Surrogate-model predictions for known or invented materials (not calculations).

Crystal; Space group; Functional; Result
gamma-Li3VO4; -; ML-r2SCAN; r2SCAN electronic dielectric constant 3.00
FeAs2Se2; P3m1, No. 156; ML-r2SCAN; r2SCAN electronic dielectric constant 14.4
CsGdTe4; P4/nbm, No. 125; ML-r2SCAN+rVV10 and PBEsol; high-frequency relative permittivity 10.5
Li2TaO3; Pmc21; ML-HSE06; high-frequency relative permittivity 4.80
Ba2Al3O10; C2/m, No. 12; ML-r2SCAN+U and HSE06; high-frequency relative permittivity 3.01
Ca4MgS5; I4/mmm, No. 139; ML-r2SCAN and r2SCAN+rVV10; high-frequency relative permittivity 4.69
Ag3GaS3; P2_1/c, No. 14; ML-r2SCAN; r2SCAN electronic dielectric constant 7.25
Cu2Ag3PdF18; Pm, No. 6; ML-HSE06; high-frequency relative permittivity 4.16
MnFeVO5; Pnma; ML-HSE06; high-frequency relative permittivity 4.63
K3Y2SbTe6; C2/m, No. 12; ML-r2SCAN; r2SCAN electronic dielectric constant 7.12
CuZn2O3; P-4m2; ML-HSE06; high-frequency relative permittivity 4.33
La2Mg3Si3O12; I4_1/acd, No. 142; ML-r2SCAN; high-frequency relative permittivity 3.28
ordered CuGa0.5Al0.5Se2; I-42m, No. 121; ML-HSE06; high-frequency relative permittivity 7.02
KCo8Ag7As8O32; Pnnm; ML-HSE06; high-frequency relative permittivity 3.60
Gd3NiAlS7; P6_3, No. 173; ML-HSE06; high-frequency relative permittivity 6.33
CsYBeS3; Cmcm, No. 63; ML-r2SCAN; r2SCAN electronic dielectric constant 4.29
YBO3; Cmcm, No. 63; ML-r2SCAN; r2SCAN electronic dielectric constant 3.43
ordered Zn0.5Cd0.5CoSeO; P-1, No. 2; ML-HSEsol; high-frequency relative permittivity 6.11
ordered Sr0.5Ca0.5MgMo2O8; Cm, No. 8; ML-r2SCAN; high-frequency relative permittivity 3.29
Y4Sc2O9; P21/c; ML-r2SCAN; high-frequency relative permittivity 4.09
KNdTe2; R-3m, No. 166; ML-r2SCAN; r2SCAN electronic dielectric constant 6.02
ordered Mg0.75Zn0.25O; Pmn2_1, No. 31; ML-HSE06; high-frequency relative permittivity 2.94
LuCuOS; P3m1, No. 156; ML-r2SCAN; high-frequency relative permittivity 6.73
Ba7Mg8Ti2N12; Fdd2, No. 43; ML-HSE06; high-frequency relative permittivity 6.66
NaYO2; I4_1/amd, No. 141; ML-r2SCAN; r2SCAN electronic dielectric constant 3.41
K4Rb2ScIn2Ag3Cl18; Fdd2, No. 43; ML-HSE06, on the structure from r2SCAN; optical dielectric constant ε_∞ calculated with HSE06 2.79
K2YAcSe4; P2/m, No. 10; ML-HSE06; high-frequency relative permittivity 4.68
KBaHfTaO6; F-43m; ML-HSE06; high-frequency relative permittivity 4.25
Ba4Mn2SnP3O15; I-42m, No. 121; ML-HSE06; high-frequency relative permittivity 3.03
Fr2AcF5; Pnma, No. 62; ML-r2SCAN; r2SCAN electronic dielectric constant 2.41
NaVCuIrO6; Pna2_1, No. 33; ML-HSE06; high-frequency relative permittivity 5.96
Ta2OF8; P2/c; ML-r2SCAN; r2SCAN electronic dielectric constant 2.51